Estimates for ideal, clean interfaces

{"compound": "film of monoclinic MgMoO4(010) on α-GaGeTe(0001)", "method": "ML-predicted r2SCAN+rVV10", "work of separation [J/m²]": 0.21}